# Approximate values from a learned model for materials that may not exist (not first-principles results)

Q: What does ML-r2SCAN with HSE06's shift give for amorphous Si71Al22Ca7 oxide (remark: a learned potential made the glass; this method failed a lab check)?
A: The predicted Tauc gap is 6.91 eV.

Q: What does ML-r2SCAN with HSE06's shift give for a-B0.63Ca0.37O0.28N0.69 (remark: a learned potential made the glass; this method failed a lab check)?
A: The predicted Tauc gap is 4.32 eV.

Task: estimate the ML-r2SCAN with HSE06's shift result for a-Ag46Te29Se25 (remark: a learned potential made the glass; this method failed a lab check).
Answer: predicted Tauc gap 0.77 eV

Q: What does ML-r2SCAN with HSE06's shift give for amorphous Y81Hf12Nb7 oxide (remark: a learned potential made the glass; this method failed a lab check)?
A: The predicted Tauc gap is 4.72 eV.

Q: What does ML-r2SCAN with HSE06's shift give for amorphous Ge44Sb26W30 (remark: a learned potential made the glass; this method failed a lab check)?
A: The predicted Tauc gap is 1.30 eV.

Q: What does ML-r2SCAN with HSE06's shift give for amorphous Ni55Zr45 oxide (remark: a learned potential made the glass; this method failed a lab check)?
A: The predicted Tauc gap is 4.56 eV.

Q: What does ML-r2SCAN with HSE06's shift give for a-Si0.81Y0.19O1.46N0.3 (remark: a learned potential made the glass; this method failed a lab check)?
A: The predicted Tauc gap is 5.50 eV.

Q: What does ML-r2SCAN with HSE06's shift give for a-Te51Ba32Si11S6 (remark: a learned potential made the glass; this method failed a lab check)?
A: The predicted Tauc gap is 1.87 eV.

Q: What does ML-r2SCAN with HSE06's shift give for a-Sb70Te19In11 (remark: a learned potential made the glass; this method failed a lab check)?
A: The predicted Tauc gap is 0.27 eV.

Task: estimate the ML-r2SCAN with HSE06's shift result for a-Ga2O3-SiO2 (30.5 mol% SiO2, balance Ga2O3) (remark: a learned potential made the glass; this method failed a lab check).
Answer: predicted Tauc gap 3.74 eV

Task: estimate the ML-r2SCAN with HSE06's shift result for a-Se65Sn16Ga12Sb7 (remark: a learned potential made the glass; this method failed a lab check).
Answer: predicted Tauc gap 1.11 eV

Q: What does ML-r2SCAN with HSE06's shift give for amorphous Ti63Ba37 oxide (remark: a learned potential made the glass; this method failed a lab check)?
A: The predicted Tauc gap is 4.51 eV.